Machine-learning estimates, not calculations

| crystal | functional | remark | work of separation (WoS) [J/m^2] |
|---|---|---|---|
| W₂C(101) (Pbcn)/RuO₂(100) (P4₂/mnm) junction | surrogate r2SCAN+rVV10 | - | 4.21 |
| Fd-3m LaNi2(100) on Pnma Sr3GeO(010) | surrogate r2SCAN+rVV10 | this method failed a lab check: work of separation | 1.8 |
| Rh(110) (Fm3̄m)/LaRu₂(111) (Fd3̄m) junction | surrogate r2SCAN+rVV10 | - | 3.79 |
| R-3m PdCoO2(01-12) on Fm-3m SrF2(110) | surrogate r2SCAN+rVV10 | this method failed a lab check: work of separation | 0.68 |
| HoMg(110) (Pm3̄m)/Sc₂O₂S(0001) (P6₃/mmc) junction | surrogate r2SCAN+rVV10 | this method failed a lab check: work of separation | 1.4 |
| LaZn(100) (Pm3̄m)/Mg₄Nb₂O₉(0001) (P3̄c1) junction | surrogate r2SCAN+rVV10 | this method failed a lab check: work of separation | 1.38 |
| ThN(100) (Fm3̄m)/Cr₂O₃(0001) (R3̄c) junction | surrogate r2SCAN+rVV10 | this method failed a lab check: work of separation | 3.61 |
| MoSi₂(001) (I4/mmm)/Ca₂V₂O₇(101) (P1̄) junction | surrogate r2SCAN+rVV10 | this method failed a lab check: work of separation | 1.05 |